orthorhombic AlGe2N3 (space group Pca21), (210)-oriented surface, from the bulk band edges by ML-HSE06 -> ionization potential (IP) 5.96 eV
orthorhombic Ba2Ni2Sn2N (space group Pmm2) by ML-r2SCAN+D4 -> shear elastic modulus 23.4 GPa